Estimates for ideal, clean interfaces

Formula, Method, Remark, Work of separation [J m⁻²]
HfB12(100)/TaN(10-10) (P-62m) stack, ML-predicted r2SCAN+rVV10, -, 4.36
Hf5Te4(110)/LaS(100) stack, ML-predicted r2SCAN+rVV10, -, 0.87
SrGa4(101)/InP(110) stack, ML-predicted r2SCAN+rVV10, this method failed a lab check: work of separation, 1.16
Cmcm ScSi(010) on Fm-3m Ag(100), ML-predicted r2SCAN+rVV10, -, 1.87
Ir3Si(110)/Ba3GeO(010) stack, ML-predicted r2SCAN+rVV10, this method failed a lab check: work of separation, 2.15
CaAg(010)/V2GaC(0001) stack, ML-predicted r2SCAN+rVV10, -, 2.22
P-3m1 Co2AlSi2(0001) on Fm-3m Rh(110), ML-predicted r2SCAN+rVV10, -, 4.78
Ca3VN3(010)/BaAl2O4(10-10) stack, ML-predicted r2SCAN+rVV10, -, 2.68
YbHg(111)/BaAl2O4(10-10) stack, ML-predicted r2SCAN+rVV10, this method failed a lab check: work of separation, 1.96
TbAs(100)/YCo5(10-10) stack, ML-predicted r2SCAN+rVV10, -, 2.5
Im-3 IrP3(110) on F-43m HoAuSn(110), ML-predicted r2SCAN+rVV10, -, 2.37
TaTe2(20-1)/LaGaO3(110) stack, ML-predicted r2SCAN+rVV10, this method failed a lab check: work of separation, 0.33
Nb5Si3(110)/V2C(110) stack, ML-predicted r2SCAN+rVV10, -, 4.77
P63/mmc SrAgP(10-14) on I4/mcm SrS2(112), ML-predicted r2SCAN+rVV10, -, 0.98
Tc(10-10)/W2C(010) stack, ML-predicted r2SCAN+rVV10, -, 5.45
Fm-3m Au(100) on Pnma Ni2Si(101), ML-predicted r2SCAN+rVV10, -, 2.87
ZrN(100)/TiTc(100) stack, ML-predicted r2SCAN+rVV10, -, 5.76
c-BN(100)/MgCN2(01-12) stack, ML-predicted r2SCAN+rVV10, -, 1.68
R-3c GaF3(0001) on Immm Li2PdO2(001), ML-predicted r2SCAN+rVV10, -, 0.82
Pm-3m UO3(110) on Pnma YAlO3(100), ML-predicted r2SCAN+rVV10, -, 1.38
Pd(111)/YB2(10−11) (aluminium diboride structure), ML-predicted r2SCAN+rVV10, "this method has passed no lab check, and failed one on pairs that react", 3.9
Fm-3m ScB12(110) on R-3m PtCoO2(0001), ML-predicted r2SCAN+rVV10, -, 5.8
P63/mmc Ru(10-11) on P4/mmm TaRu(110), ML-predicted r2SCAN+rVV10, -, 5.8
Zr3Al3C5(0001)/AlInAs2(112) [zincblende (110)] stack, ML-predicted r2SCAN+rVV10, this method failed a lab check: work of separation, 1.7
Pnma BaCu2S2(001) on P-4m2 InGaSb2(100) [zincblende (110)], ML-predicted r2SCAN+rVV10, -, 0.79
InTe(110)/Pr2O2Te(103) stack, ML-predicted r2SCAN+rVV10, this method failed a lab check: work of separation, 0.69
Pb(001)/TiB(210) (FeB structure), ML-predicted r2SCAN+rVV10, "this method has passed no lab check, and failed one on pairs that react", 1.84
AgCuS(001)/Bi2O2Te(101) stack, ML-predicted r2SCAN+rVV10, -, 0.55
P42/mnm CrO2(101) on P63/mmc Mg(0001), ML-predicted r2SCAN+rVV10, -, 2.7
ZrNi3(10-10)/Na2Te(111) stack, ML-predicted r2SCAN+rVV10, this method failed a lab check: work of separation, 1.1
P-6m2 NbN(10-10) on F-43m ScNiSb(110), ML-predicted r2SCAN+rVV10, this method failed a lab check: work of separation, 1.91
RbLuO2(0001)/YPO4(100) stack, ML-predicted r2SCAN+rVV10, -, 0.45